Machine-learning estimates, not calculations

Q: What does ML-DFT-HSE06 give for a defect pair of a calcium-on-zirconium substitution and a tungsten-on-zirconium substitution in baddeleyite (zirconium(IV) oxide) (remark: shallow levels aren't counted)?
A: The (−/2−) defect level below the bottom of the conduction band is 1.24 eV.

Task: estimate the ML-estimated DFT-HSE06 result for a defect pair of an iron-on-germanium substitution and a silicon-on-germanium substitution in quartz-type germanium(IV) oxide (remark: shallow levels aren't counted).
Answer: (2+/+) defect level below the bottom of the conduction band 5.39 eV

Q: What does ML-DFT-HSE06 give for a defect pair of a hafnium-on-silicon substitution and the sodium interstitial in beta-trisilicon tetranitride (remark: shallow levels aren't counted)?
A: The (0/−) defect level below the bottom of the conduction band is 1.5 eV.

Task: estimate the ML-predicted DFT-HSE06 result for a defect pair of a vacancy and the cobalt interstitial in diamond-cubic germanium (remark: shallow levels aren't counted).
Answer: (0/−) defect level below the bottom of the conduction band 0.63 eV

Task: estimate the ML-DFT-HSE06 result for K on Ga's site next to interstitial Co in zinc-blende GaP in F-43m (remark: shallow levels aren't counted).
Answer: (0/−) defect level below the bottom of the conduction band 1.71 eV

Q: What does surrogate DFT-HSE06 give for a defect pair of a hafnium-on-lanthanum substitution and the iron interstitial in A-type lanthanum sesquioxide (remark: shallow levels aren't counted)?
A: The (−/3−) defect level below the bottom of the conduction band is 0.1 eV.

Q: What does surrogate DFT-HSE06 give for a defect pair of an arsenic-on-oxygen substitution and a chlorine-on-oxygen substitution in rutile titanium(IV) oxide (remark: shallow levels aren't counted)?
A: The (2+/0) defect level below the bottom of the conduction band is 1.4 eV.

Q: What does surrogate DFT-HSE06 give for Ga on C's site next to a vacancy of C in C in Fd-3m (remark: shallow levels aren't counted)?
A: The (0/−) defect level below the bottom of the conduction band is 3.84 eV.

Q: What does ML-predicted DFT-HSE06 give for a vacancy of Y next to interstitial Mn in cubic Y2O3 in Ia-3 (remark: shallow levels aren't counted)?
A: The (3+/2+) defect level below the bottom of the conduction band is 5.07 eV.

Q: What does ML-DFT-HSE06 give for a defect pair of a tantalum-on-silicon substitution and the copper interstitial in sinoite (disilicon dinitride oxide) (remark: shallow levels aren't counted)?
A: The (+/0) defect level below the bottom of the conduction band is 3.24 eV.

Q: What does surrogate DFT-HSE06 give for a defect pair of a lanthanum-on-hafnium substitution and a phosphorus-on-hafnium substitution in hafnium(IV) silicate in I41/amd (remark: shallow levels aren't counted)?
A: The (+/0) defect level below the bottom of the conduction band is 6.73 eV.

Q: What does ML-predicted DFT-HSE06 give for a defect pair of an arsenic antisite on the boron site and the cobalt interstitial in cubic boron monoarsenide in F-43m (remark: shallow levels aren't counted)?
A: The (3+/2+) defect level below the bottom of the conduction band is 1.75 eV.

Task: estimate the ML-estimated DFT-HSE06 result for a defect pair of a tellurium-on-oxygen substitution and a zirconium-on-scandium substitution in bixbyite scandium sesquioxide (remark: shallow levels aren't counted).
Answer: (5+/3+) defect level below the bottom of the conduction band 5 eV

Q: What does ML-estimated DFT-HSE06 give for a defect pair of a calcium-on-hafnium substitution and the potassium interstitial in baddeleyite-type hafnium(IV) oxide (remark: shallow levels aren't counted)?
A: The (+/−) defect level below the bottom of the conduction band is 4.68 eV.

Task: estimate the ML-predicted DFT-HSE06 result for a defect pair of a boron-on-indium substitution and an indium monovacancy in zinc-blende indium monophosphide (remark: shallow levels aren't counted).
Answer: (+/0) defect level below the bottom of the conduction band 1.13 eV

Q: What does ML-predicted DFT-HSE06 give for a defect pair of a lutetium-on-gallium substitution and a gallium monovacancy in beta-gallium sesquioxide in C2/m (remark: shallow levels aren't counted)?
A: The (+/0) defect level below the bottom of the conduction band is 2.97 eV.

Q: What does ML-DFT-HSE06 give for a defect pair of an arsenic-on-nitrogen substitution and the nitrogen self-interstitial in wurtzite aluminium nitride (remark: shallow levels aren't counted)?
A: The (3+/2+) defect level below the bottom of the conduction band is 4.65 eV.

Task: estimate the ML-estimated DFT-HSE06 result for a defect pair of a bromine-on-oxygen substitution and a gallium-on-aluminum substitution in θ-aluminum(III) oxide in C2/m (remark: shallow levels aren't counted).
Answer: (+/−) defect level below the bottom of the conduction band 0.65 eV